According to ML-DFT-HSE06, a Cl-for-O substitution in orthorhombic SnCaO3 (remark: further charges may be stable) has a (0/+) charge transition level above the VBM of 4.21 eV. According to ML-r2SCAN with HSE06 band edges, a Sn-for-As substitution in BiIr2Ti2As (Pm, monoclinic) (remark: further charges may be stable) has a (0/+) charge transition level above the VBM of 0.01 eV. According to ML-r2SCAN with HSE06 band edges, a Ce self-interstitial in Sn7CeO16 (Immm, orthorhombic) (remark: further charges may be stable) has a (0/+) charge transition level above the VBM of 3.26 eV. At the ML-DFT-HSE06 level, a Se-for-O substitution in SnZn2O4 (Cmmm, orthorhombic) (remark: further charges may be stable) shows a (0/+) charge transition level above the VBM of 0.77 eV. At the ML-DFT-HSE06 level, an O-for-S substitution in SnS (Pnma, orthorhombic) (remark: further charges may be stable) shows a (0/+) charge transition level above the VBM of 0.01 eV. According to ML-r2SCAN with HSE06 band edges, B vacancy in Ba6CaHf(BO3)6 (R-3) (remark: further charges may be stable) has a (0/+) charge transition level above the VBM of 1.60 eV. At the ML-DFT-HSE06 level, Cl on S's site in CaS (Fm-3m) (remark: further charges may be stable) shows a (0/+) charge transition level above the VBM of 3.41 eV. At the ML-r2SCAN with HSE06 band edges level, B on O's site in Y2(CO3)3 (I213) (remark: further charges may be stable) shows a (0/+) charge transition level above the VBM of 4.09 eV. According to ML-DD-RSH-CAM, a Cl-for-S substitution in HgCr2NaSe3S3 (Imm2, orthorhombic) (remark: further charges may be stable) has a (0/+) charge transition level above the VBM of 0.95 eV. At the ML-DD-RSH-CAM level, a Sb antisite on the Sc site in ScSbO4 (C2/c, monoclinic) (remark: further charges may be stable) shows a (0/+) charge transition level above the VBM of 3.24 eV. At the ML-DFT-HSE06 level, a Sr-for-Ag substitution in AgNO3 (R3c, rhombohedral) (remark: further charges may be stable) shows a (0/+) charge transition level above the VBM of 3.01 eV. According to ML-r2SCAN with HSE06 band edges, a Li-for-O substitution in orthorhombic W3Sc2O12 (remark: further charges may be stable) has a (0/+) charge transition level above the VBM of 4.45 eV.